Q: What does ML-r2SCAN+rVV10 with HSE06 band edges give for orthorhombic zinc orthostannate (001) [spinel (100)] covered by cubic titanium carbide (100) (remark: this method failed a lab check)?
A: The φBn is 0.37 eV.

Task: estimate the ML-HSE06 hybrid DFT result for a neutral missing oxygen atom (VO) in Lu2RuO5 (No. 62) (O-rich).
Answer: formation enthalpy 3.69 eV